Estimates, from a fitted model

For each compound: ML-estimated band gap [eV]; ML-estimated static dielectric constant; ML-estimated modulus of elasticity [GPa]
Mn0.1Pb0.9WO4 | 3.51 25.4 67
EuLiTeSe4 | 0.97 17.7 36.1
V4CdSe8 (F-43m) | 0.32 15.5 75
Eu1.94Nd0.06Ag0.3O2.92 | 2.46 17.6 136
SrEr2PbO5 (Immm, orthorhombic) | 3.50 27.2 150
Te0.04Ti0.96S2 | 0.64 91 66
InSi3Sn6AgS14 | 2.05 23.8 35.9
K2CaV3.76P0.24O12 | 2.88 8.7 58